Estimated by a model fitted to DFT

monoclinic HfO2, nearest-neighbour pair of the V_O defect and the Re_Hf substitutional defect by estimated HSE06 => pair binding energy at total charge +5 -1.35 eV
c-Si, complex of a Be_i interstitial and interstitial Cl by ML-predicted HSE06 => binding energy of the 0 complex 1.14 eV
3C-SiC, C_Si-Te_C complex by ML-predicted HSE06 (remark: shallow levels aren't counted) => +1/0 transition level relative to the CBM (downward) 0.08 eV
BeO (P63mc), Ta interstitial [+5], wurtzite by ML-estimated r2SCAN => migration barrier 2.77 eV
rutile GeO2 (P42/mnm), C_O-C_i pair by ML-estimated HSE06 (remark: shallow levels aren't counted) => charge transition level (+2/0) below the conduction band minimum 1.43 eV
θ-Al2O3 (C2/m), interstitial H atom and an extra Cr atom between lattice sites side by side by estimated HSE06 => binding energy of the complex formed via Cr_i(+1) + H_i(-1) → Cr_i–H_i(0) 1.28 eV
AlAs (F-43m), interstitial palladium diffusion, zinc-blende, charge 0 by ML-r2SCAN => long-range migration barrier 0.39 eV
α-quartz SiO2, As_O substitutional defect adjacent to the Na_Si substitutional defect by estimated HSE06 => energy released by the reaction As_O(+1) + Na_Si(0) → As_O–Na_Si(+1) 7.42 eV
α-Ge, interstitial Cu and the Na interstitial on neighbouring sites by ML-predicted HSE06 => fixed-charge binding energy (q = +2) -0.13 eV
monoclinic Ga2O3, Sc_Ga substitutional defect and a single Ba atom replacing Ga on neighbouring sites by ML-estimated HSE06 => fixed-charge binding energy for Ba_Ga(0) + Sc_Ga(0) → Ba_Ga–Sc_Ga(0) 0.18 eV
HfZrO4 (Pc), Ba on Hf's site next to C on O's site, an ordered alloy by ML-HSE06 (remark: shallow levels aren't counted) => ε(0/-2) − E_V 3.47 eV
hexagonal La2O3, nearest-neighbour pair of a single S atom replacing O and the Y-on-La substitution by surrogate HSE06 => fixed-charge binding energy (q = 0) 0.33 eV